a-Ga–As–Te–Se (19 at.% Ga, 17 at.% As, 12 at.% Te and 52 at.% Se)
functional: ML-HSE06 hybrid DFT
remark: a learned potential made the glass
estimated gap without tail states: 1.90 eV

amorphous Y51Si29Ta20 oxide
functional: ML-r2SCAN meta-GGA
remark: a learned potential made the glass
estimated gap with tail states: 4.17 eV

amorphous magnesium aluminum germanium oxide (Al/(Mg+Al+Ge) = 0.23, Ge/(Mg+Al+Ge) = 0.13)
functional: ML-HSE06 hybrid DFT
remark: a learned potential made the glass
estimated gap with tail states: 4.55 eV

a-Ga–As–Sb–Se (27 at.% Ga, 10 at.% As, 16 at.% Sb and 47 at.% Se)
functional: ML-r2SCAN+D3
remark: a learned potential made the glass
estimated gap without tail states: 1.60 eV

amorphous Al48Se32La20 oxide
functional: ML-HSE06 hybrid DFT
remark: a learned potential made the glass
estimated gap with tail states: 4.92 eV

amorphous Al50Si46Ti4 oxynitride with 20% N
functional: ML-r2SCAN meta-GGA
remark: a learned potential made the glass
estimated gap with tail states: 2.68 eV

amorphous Ti59Se31Y10 oxide
functional: ML-HSE06 hybrid DFT
remark: a learned potential made the glass
estimated gap with tail states: 3.88 eV

amorphous Si80Ta16Y4 oxynitride with 18% N
functional: ML-HSE06 hybrid DFT
remark: a learned potential made the glass
estimated gap with tail states: 3.79 eV

amorphous Si63Al37 oxide
functional: ML-r2SCAN meta-GGA
remark: a learned potential made the glass
estimated gap with tail states: 4.72 eV

a-Ge–Sb–Te–Se (26 at.% Ge, 12 at.% Sb, 53 at.% Te and 9 at.% Se)
functional: ML-r2SCAN+D3
remark: a learned potential made the glass
estimated gap without tail states: 1.00 eV

amorphous silicon aluminum titanium oxide (Al/(Si+Al+Ti) = 0.45, Ti/(Si+Al+Ti) = 0.06)
functional: ML-r2SCAN meta-GGA
remark: a learned potential made the glass
estimated gap with tail states: 3.24 eV

a-As–Sb–Te (61 at.% As, 12 at.% Sb and 27 at.% Te)
functional: ML-HSE06 hybrid DFT
remark: a learned potential made the glass
estimated gap without tail states: 1.36 eV

a-Al–Ge–Te–S (17 at.% Al, 9 at.% Ge, 28 at.% Te and 46 at.% S)
functional: ML-HSE06 hybrid DFT
remark: a learned potential made the glass
estimated gap without tail states: 1.87 eV

amorphous Ta59Si32Ti9 oxide
functional: ML-r2SCAN meta-GGA
remark: a learned potential made the glass
estimated gap with tail states: 3.58 eV

a-SiYSrON (21.7 at.% Si, 12.5 at.% Y, 2.6 at.% Sr, 60 at.% O and 3.2 at.% N)
functional: ML-HSE06 hybrid DFT
remark: a learned potential made the glass
estimated gap with tail states: 5.17 eV

a-SiYON (21.2 at.% Si, 18.8 at.% Y, 38.4 at.% O and 21.6 at.% N)
functional: ML-r2SCAN meta-GGA
remark: a learned potential made the glass
estimated gap with tail states: 3.47 eV

a-AlGeMgON (18.4 at.% Al, 12.9 at.% Ge, 10.4 at.% Mg, 47.2 at.% O and 11.1 at.% N)
functional: ML-HSE06 hybrid DFT
remark: a learned potential made the glass
estimated gap with tail states: 3.87 eV

amorphous Sb53La38Al9 oxynitride with 8% N
functional: ML-r2SCAN meta-GGA
remark: a learned potential made the glass
estimated gap with tail states: 2.78 eV

a-SiSrTaTiON (25.4 at.% Si, 5.4 at.% Sr, 2.9 at.% Ta, 2.1 at.% Ti, 57.9 at.% O and 6.4 at.% N)
functional: ML-HSE06 hybrid DFT
remark: a learned potential made the glass
estimated gap with tail states: 3.99 eV

a-Si–As–S (17 at.% Si, 32 at.% As and 51 at.% S)
functional: ML-HSE06 hybrid DFT
remark: a learned potential made the glass
estimated gap without tail states: 2.77 eV

amorphous Sb73La27 oxide
functional: ML-r2SCAN meta-GGA
remark: a learned potential made the glass
estimated gap with tail states: 2.84 eV

amorphous silicon tantalum yttrium oxide (Ta/(Si+Ta+Y) = 0.23, Y/(Si+Ta+Y) = 0.16)
functional: ML-HSE06 hybrid DFT
remark: a learned potential made the glass
estimated gap with tail states: 5.23 eV

amorphous Si53La47 oxynitride with 34% N
functional: ML-r2SCAN meta-GGA
remark: a learned potential made the glass
estimated gap with tail states: 3.18 eV

amorphous aluminum silicon magnesium oxide (Si/(Al+Si+Mg) = 0.4, Mg/(Al+Si+Mg) = 0.19)
functional: ML-HSE06 hybrid DFT
remark: a learned potential made the glass
estimated gap with tail states: 5.42 eV